Values estimated by a neural network for materials that may not exist:

At the ML-DD-RSH-CAM level, interstitial H in CaTi2O5 (space group Pbam) (remark: further charges may be stable) shows a (−1/0) CTL above the VBM of 4.99 eV.